These calculated values have been blurred a little, so none is exact

| crystal | symmetry | case | theory | remark | result |
|---|---|---|---|---|---|
| corundum (Al2O3) | - | Al-site Ge paired with Al-site Hf (Ge_Al–Hf_Al) | approximate HSE06 | - | E_bind for neutral pair from neutral constituents (> 0 is attractive) 3.34 eV |
| InGaZnO4 | P2/m | W on In's site next to a vacancy of Ga, an ordered alloy | approximate HSE06 | W_In–v_Ga can rearrange into a lower defect | (2+/+) double donor level above the valence band 0.4 eV |
| zircon (O4SiZr) | - | O vacancy defect paired with H at an interstitial site (Vac_O–H_i) | approximate HSE06 | - | (2-/3-) triple acceptor level below the conduction band 0.5 eV |
| ferroelectric orthorhombic HfO2 | - | O-site C paired with Hf-site Zr (C_O–Zr_Hf) | approximate HSE06 | C_O–Zr_Hf(+6) has rearranged away from the named sites; the host may rearrange around C_O–Zr_Hf(+6); C_O–Zr_Hf(+6) may not be converged; the host may rearrange around C_O–Zr_Hf(+4); C_O–Zr_Hf(+4) may not be converged | (6+/4+) transition level above the valence band 2.93 eV |
| hexagonal BN | - | B-site Be paired with a B vacancy defect (Be_B–Vac_B) | approximate HSE06 | Be_B–v_B can rearrange into a lower defect; v_B can rearrange into a lower defect | E_bind for Be_B^{-} + Vac_B^{0} → (Be_B-Vac_B)^{-} (> 0 is attractive) 1.34 eV |
| monoclinic O2Zr | P2_1/c | O-site F paired with Zr-site Sr (F_O–Sr_Zr) | approximate HSE06 | - | E_bind for EF at the CBM (> 0 is attractive) 0.75 eV |
| wurtzite GaN | P6_3mc | Ga-site Be paired with Ga-site Sc (Be_Ga–Sc_Ga) | approximate HSE06 | - | E_bind for EF at the VBM (> 0 is attractive) 0.26 eV |
| cubic O3Y2 | - | oxygen divacancy (Vac_O–Vac_O) | approximate HSE06 | - | E_bind for Vac_O^{0} + Vac_O^{+} → (Vac_O-Vac_O)^{+} (> 0 is attractive) 1.03 eV |